A fitted model's guesses for materials that may not exist (not calculations).

When Y4Sb3As (space group Cmmm) is calculated with ML-r²SCAN+rVV10, the interband part of Im ε(ω) at a photon energy of 0.75 eV is 4.06. We ran ML-DFT (r2SCAN) on ordered Ba0.3Sr0.4Ca0.3CoSi (space group P1) and found that its interband part of Im ε(ω) at a photon energy of 0.75 eV is 28.7. We ran ML-DFT (r2SCAN) on Mn4TaTi3 (space group Pmmm) and found that its interband part of Im ε(ω) at a photon energy of 0.75 eV is 33.9. When Nb2Sc (space group I4/mmm) is calculated with ML-DFT (r2SCAN), the interband part of Im ε(ω) at a photon energy of 0.75 eV is 61. When Mn7Sc3Si4 (space group C2/m) is calculated with ML-DFT (r2SCAN), the interband part of Im ε(ω) at a photon energy of 0.75 eV is 39.8. We ran ML-DFT (r2SCAN) on YZr2TiCo2 (space group Ibam) and found that its interband part of Im ε(ω) at a photon energy of 0.75 eV is 26.2. When SnNiSc (space group Pbam) is calculated with ML-DFT (r2SCAN), the interband part of Im ε(ω) at a photon energy of 0.75 eV is 20.0. We ran ML-r²SCAN+rVV10 on Sn2InY6Te3 (space group C2/m) and found that its interband part of Im ε(ω) at a photon energy of 0.75 eV is 21.9. When Bi2InMg6 (space group Immm) is calculated with ML-r²SCAN+rVV10, the interband part of Im ε(ω) at a photon energy of 0.75 eV is 22.5. We ran ML-DFT (r2SCAN) on W31N48 (space group C2) and found that its interband part of Im ε(ω) at a photon energy of 0.75 eV is 18.2. We ran ML-r²SCAN+rVV10 on AgPtSr2Sb2 (space group P-6m2) and found that its interband part of Im ε(ω) at a photon energy of 0.75 eV is 12.3. We ran ML-DFT (r2SCAN) on SnMgNi2 (space group P21/m) and found that its interband part of Im ε(ω) at a photon energy of 0.75 eV is 24.9. We ran ML-r²SCAN+rVV10 on ordered SnTe0.5S0.5 (space group I4/mmm) and found that its interband part of Im ε(ω) at a photon energy of 0.75 eV is 13.0. When Ga6Ru5Mg (space group Immm) is calculated with ML-DFT (r2SCAN), the interband part of Im ε(ω) at a photon energy of 0.75 eV is 25.9. We ran ML-r²SCAN+rVV10 on BaPr2P2 (space group P4/mbm) and found that its interband part of Im ε(ω) at a photon energy of 0.75 eV is 18.1. We ran ML-DFT (r2SCAN) on In3Pd4Ca2 (space group Cmce) and found that its interband part of Im ε(ω) at a photon energy of 0.75 eV is 64.